Estimates from a network trained on simulations for possibly hypothetical materials (not first-principles results):

Calculations on a neutral Ni vacancy in La2CoNi (R3m) (Ni-rich) with ML-DFT (r2SCAN) yield a defect formation energy of 0.62 eV.
With ML-DFT (r2SCAN), we obtain for a neutral oxygen vacancy in manganese iron molybdenum oxide Mn2FeMoO6 (#146) (oxygen chemical potential at its upper limit) a defect formation energy of 4.33 eV.